All results below come from a machine-learned surrogate that estimates what the named method would give; none is a calculation or measurement. Some random noise has been added.

For a system consisting of one Co atom in an interstitial position at an interface site in the LaIr₂/Si (110) stack (remark: an idealized interface), the ML-estimated DFT (r2SCAN) best-site segregation energy is -2.9 eV.
We consider Os (0001) on monoclinic tungsten trioxide-structured WO₃ (001) with 10.2 atoms/nm² of B trapped beneath the film (remark: this method failed a lab check: a work of adhesion's change between two substrates), for which the ML-estimated r2SCAN+rVV10 relaxed work of separation is 1.3 J/m^2.
Result for a defect pair of a scandium-for-germanium substitution and a bismuth-for-silicon substitution in zinc blende SiGe (ordered alloy), ML-estimated hybrid DFT (HSE06) level, binding energy (neutral pair from neutral constituents, positive = bound): 2.3 eV.
If ML-estimated DFT (r2SCAN) is used for Pt at an interstitial site where Pt meets SiGe (110) (remark: an idealized interface), the resulting dopant segregation energy (best interface site relative to the semiconductor interior, negative if the interface is preferred) is about -2.3 eV.
The ML-estimated hybrid DFT (HSE06) value of the binding energy (positive if they attract) (between neutral defects) for a pair made of silicon-site calcium and germanium-site cadmium (Ca_Si–Cd_Ge) in zinc-blende Si₀.₅Ge₀.₅ (F4̄3m, atomically ordered alloy) is about 1.7 eV.
Property: trap binding energy (last interstitial only, all species neutral, positive if trapped); system: the Si3V complex in diamond-cubic Ge (Fd3̄m) with interstitial Zr attached; ML-estimated hybrid DFT (HSE06) value: 3.4 eV.
For reference, the ML-estimated hybrid DFT (HSE06) trapping energy (energy released when the neutral cluster binds one more neutral interstitial) for Ru at an interstitial site attached to a monovacancy with one Te substituted in its first shell in diamond-cubic germanium is about 3.3 eV.
ML-estimated hybrid DFT (HSE06) predicts the total vacancy-dopant binding energy for a vacancy decorated with two Mg and one N on adjacent substitutional sites in Si (remark: all defects neutral) to be about 6.0 eV.
The value we adopt for the ML-estimated DFT (r2SCAN) segregation energy (final minus initial energy as the dopant leaves the semiconductor interior for the best interface site) of an extra S atom between lattice sites sitting between the LaRh₃ (relaxed from COD 1539391) film and the Si (111) surface (remark: an idealized interface) is -2.2 eV.
Our ML-estimated DFT (r2SCAN) estimate of the segregation energy (best interface site versus semiconductor bulk, negative values favour pile-up) for a single C atom replacing Ge located at the Ge (111)/YC₂ boundary (remark: an idealized interface) is -1.1 eV.
The ML-estimated hybrid DFT (HSE06) number for the pairing energy (positive = bound) for neutral pair from neutral constituents of a vacancy of Mo next to interstitial Ti in 2H-MoS2 (P63/mmc) is about 5.4 eV.
Based on ML-estimated hybrid DFT (HSE06), the complex binding energy (isolated defects minus complex) for neutral defects for interstitial F next to interstitial vanadium in zinc-blende GaSb (F-43m) is estimated at 1.5 eV.
For the E_bind (isolated defects minus complex) for neutral pair from neutral constituents for a vacancy of O next to Zn on Zr's site in HfZrO4 (Pc, an ordered alloy), the ML-estimated hybrid DFT (HSE06) value is 5.6 eV.
